Provenance: each value below was estimated by a machine-learned model emulating the named method, and none was calculated or measured. Some random noise has been added.

Estimated HSE06 | In on Si's site next to interstitial Mn in zinc-blende SiGe (F-43m, an ordered alloy) | complex binding energy (neutral defects, positive = bound) | about 1.2 eV
The estimated HSE06 prediction for the binding energy (positive if they attract) (between neutral defects) of substitutional bromine complexed with substitutional lithium in Si-I is 3.4 eV.
Estimated sequential binding energy (energy with which the preformed neutral cluster holds one further neutral interstitial) for the defect in Ge made by adding W at an interstitial site to the Se4V complex (estimated HSE06): 1.8 eV.
With exchange and correlation described by estimated HSE06, the binding energy of the complex for neutral pair from neutral constituents (positive if bound) for a F-on-Si substitution complexed with a Se-on-Si substitution in zinc-blende Si<sub>0.5</sub>Ge<sub>0.5</sub> (F-43m, ordered mixed crystal) is about 1.1 eV.
Question: For the (Na$_\text{i}$–F$_\text{i}$) defect complex in diamond cubic Si (Fd$\bar{3}$m), what is the E$_{b}$ for neutral pair from neutral constituents (> 0 is attractive) in estimated HSE06? Answer: 0.7 eV.
Question: For the vacancy-dopant cluster SbBi2V in diamond cubic Si (Fd-3m) (remark: all defects neutral), what is the cumulative binding energy in estimated HSE06? Answer: about 5.1 eV.
The estimated HSE06 data give the full dissociation energy (cost of separating the cluster into a vacancy and individual dopants, all neutral) for a vacancy decorated with one S and three C on adjacent substitutional sites in Si as 4.7 eV.
Question: For Mo at an interstitial site bound to the vacancy-centred In3V cluster in diamond-cubic Ge (Fd-3m), what is the trapping energy (energy released when the neutral cluster binds one more neutral interstitial) in estimated HSE06? Answer: 2.21 eV.
According to estimated HSE06, the incremental interstitial binding energy for Au at an interstitial site held at the vacancy-centred Ge3V cluster in Si-I (remark: all defects neutral) equals about 5.2 eV.
Based on estimated HSE06, the binding energy (positive if they attract) (between neutral defects) for Ga on Si's site next to interstitial Nb in zinc-blende SiGe (F-43m, an ordered alloy) is estimated at 1.4 eV.
In the case of the vanadium interstitial attached to a complex of one vacancy and three C on adjoining lattice sites in diamond cubic Si (Fd-3m) (remark: all defects neutral), the stepwise interstitial binding energy from estimated HSE06 is about 4.0 eV.
Density functional theory with estimated HSE06 puts the E_b (neutral defects, > 0 is attractive) for an Al–Pd defect pair (Alᵢ–Pdᵢ) in zinc-blende Si₀.₅Ge₀.₅ (an ordered alloy) at about 0.8 eV.
Within estimated HSE06, the complex binding energy (positive if bound) for neutral defects for the Ti-Ag pair (Ti_i–Ag_i) in Si comes to 0.4 eV.
Method: estimated HSE06; property: association energy for neutral defects (energy cost of separating the pair); structure: a rhenium substitutional on germanium complexed with a vanadium substitutional on germanium in zinc-blende Si0.5Ge0.5 (#216, chemically ordered alloy); value: 1.4 eV.
